Estimated by a model fitted to DFT

monoclinic HfO2 in P21/c, Ba on Hf's site next to interstitial Ni / ML-HSE06 / E<sub>b</sub> (energy released on pairing) for Ba<sub>Hf</sub><sup>-2</sup> + Ni<sub>i</sub><sup>+1</sup> → (Ba<sub>Hf</sub>–Ni<sub>i</sub>)<sup>-1</sup> 0.92 eV
α-quartz SiO2 in P3221, Al on Si's site next to interstitial Be / ML-estimated HSE06 / E<sub>b</sub> (energy released on pairing) for Al<sub>Si</sub><sup>-1</sup> + Be<sub>i</sub><sup>+2</sup> → (Al<sub>Si</sub>–Be<sub>i</sub>)<sup>+1</sup> 2.89 eV